ML-r2SCAN+rVV10 with HSE06 band edges predicts that B2 PrMg(110)/orthorhombic CaSO4(010) (remark: this method failed a lab check; 4f levels left out) has an electron barrier of 2.19 eV. ML-r²SCAN predicts that the (11-20) face of YPd3In2 (P6/mmm, no. 191) has a surface energy of 1.14 J/m2. ML-r2SCAN+rVV10 gives a-(Ta2O5)0.314(Al2O3)0.223(MgO)0.347(Nb2O5)0.116 (remark: a learned potential made the glass) a formation energy of -3.05 eV/atom. ML-r²SCAN predicts that Sc3Pd2Ga3 (P-62m, no. 189) has an estimated band gap of 0.00 eV.